Surrogate-model predictions

CSi (No. 216), migration of the Nb interstitial, 3C, q=+3
functional: ML-r2SCAN
migration barrier: 2.39 eV

monoclinic HfO2, Hf-site W neighboring a Mn interstitial defect
functional: surrogate HSE06
complex binding energy (W_Hf^{1-} + Mn_i^{2-} → (W_Hf–Mn_i)^{3-}, energy cost of separating the pair): 0.9 eV

hafnium zirconium oxide HfZrO4 (No. 7), Hf-site Ta neighboring Hf-site W, compositionally ordered alloy
functional: estimated HSE06
remark: shallow levels aren't counted
trap level E_t − E_v (1-/2-): 4.9 eV

wurtzite GaN (No. 186), N-site Cl neighboring a vacant Ga site
functional: ML-HSE06
remark: shallow levels aren't counted
trap level E_t − E_v (0/1-): 1.56 eV

diamond cubic Si (No. 227), Mg substitutional neighboring a Se substitutional
functional: estimated HSE06
complex binding energy (neutral pair from neutral constituents, energy cost of separating the pair): 3.08 eV

α-quartz O2Si (No. 154), Si-site Al neighboring a vacant Si site
functional: surrogate HSE06
remark: shallow levels aren't counted
trap level E_t − E_v (3-/4-): 6.11 eV

alpha-Al2O3 (No. 167), Al-site La neighboring O-site S
functional: ML-HSE06
remark: shallow levels aren't counted
trap level E_t − E_v (1+/0): 2.14 eV